Neural-network predictions for real and hypothetical materials (not simulated directly).

crystal & functional & remark & ideal work of separation [J/m^2] \\
\hline
CuInS₂(110) on a CdZnTe₂(112) [zincblende (110)] substrate & ML-r2SCAN+rVV10 & this method failed a lab check & 0.48 \\
P-4m2 AlInP2(100) [zincblende (110)] on R3m GeTe(11-20) & ML-r2SCAN+rVV10 & this method failed a lab check & 0.92 \\
SrHfO₃(010) on a rhombohedral MoS₂(0001) substrate & ML-r2SCAN+rVV10 & this method failed a lab check & 0.54 \\
Pm-3m NbO(100) on Fd-3m Si(110) & ML-r2SCAN+rVV10 & this method failed a lab check & 3.28 \\
HgCdTe₂(100) [zincblende (110)] on a MgO₂H₂(0001) substrate & ML-r2SCAN+rVV10 & this method failed a lab check & 0.17 \\
P63/mmc Ti3SiC2(0001) on Fm-3m AgCl(100) & ML-r2SCAN+rVV10 & this method failed a lab check & 3.07 \\
Ir(111) on an AlN(0001)B substrate, fit 3 & ML-r2SCAN+rVV10 & this method failed a lab check & 3.32 \\
SrPd₂(111) on a Pm(0001) substrate & ML-r2SCAN+rVV10 & this method failed a lab check & 2.08 \\
I41/amd Sn(100) on Ibam SiSe2(110) & ML-r2SCAN+rVV10 & this method failed a lab check & 0.23 \\
Nb(110) on an AgAuF₄(100) substrate & ML-r2SCAN+rVV10 & this method failed a lab check & 5.41 \\
AlInN₂(100) [wurtzite (11-20)] on a Sr₃BiN(100) substrate & ML-r2SCAN+rVV10 & this method failed a lab check & 1.76 \\
LaYO₃(100) on a BaSnO₃(100) substrate & ML-r2SCAN+rVV10 & this method failed a lab check & 2.00 \\
Pm-3m ErMg(110) on Pnma SnS(100) & ML-r2SCAN+rVV10 & this method failed a lab check & 1.92 \\
R-3m RbNdSe2(0001) on Fm-3m CeO2(111) & ML-r2SCAN+rVV10 & this method failed a lab check & 0.34 \\
CdZnTe₂(100) [zincblende (110)] on a CaMg₂Sb₂(101̄1) substrate & ML-r2SCAN+rVV10 & this method failed a lab check & 0.40 \\
Ti₂GaC(0001) on a hexagonal BN(0001) substrate & ML-r2SCAN+rVV10 & this method failed a lab check & 1.17 \\
NbSe₂(0001) on a Ga₂AsP(100) [zincblende (110)] substrate, fit 2 & ML-r2SCAN+rVV10 & this method failed a lab check & 0.33 \\
Mo₃Si(110) on a Li₂Te(111) substrate & ML-r2SCAN+rVV10 & this method failed a lab check & 1.39 \\
BaF₂(110) on a MgO(100) substrate, fit 2 & ML-r2SCAN+rVV10 & this method failed a lab check & 0.44 \\
Ga₄GeO₈(201̄) on a DyRuAs(100) (F4̄3m) substrate & ML-r2SCAN+rVV10 & this method failed a lab check & 1.41 \\
CdCl₂(0001) on a Ga₂AsP(100) [zincblende (110)] substrate & ML-r2SCAN+rVV10 & this method failed a lab check & 0.19 \\
ZrB₂(101̄1) on a PrPt₂(110) substrate & ML-r2SCAN+rVV10 & this method failed a lab check & 3.32 \\
AgCl(100) on a Cu(100) substrate & ML-r2SCAN+rVV10 & this method failed a lab check & 1.36 \\
LaScO₃(001) on a NaCl(100) substrate & ML-r2SCAN+rVV10 & this method failed a lab check & 0.59 \\
Fe(110) on a Ba₄Nb₂O₉(0001) (P6₃/m) substrate & ML-r2SCAN+rVV10 & this method failed a lab check & 0.50 \\
Pmmm KAuO2(010) on P42/mnm TaO2(100) & ML-r2SCAN+rVV10 & this method failed a lab check & 0.29 \\
LuPd(111) on a Tb(0001) substrate & ML-r2SCAN+rVV10 & this method failed a lab check & 2.80 \\
TiN(100) on a MgAu(110) substrate, fit 4 & ML-r2SCAN+rVV10 & this method failed a lab check & 1.21 \\
ZrIr₃(110) on a CaS(100) substrate & ML-r2SCAN+rVV10 & this method failed a lab check & 1.85 \\
P42/mnm IrO2(100) on I4/mmm TiAl3(101) & ML-r2SCAN+rVV10 & this method failed a lab check & 5.40 \\
ZnPtF₆(011̄2) on a Pr₂O₂Te(102) substrate & ML-r2SCAN+rVV10 & this method failed a lab check & 0.97 \\
InSe(0001) (P6₃/mmc) on a SrS(100) substrate, fit 2 & ML-r2SCAN+rVV10 & this method failed a lab check & 0.28 \\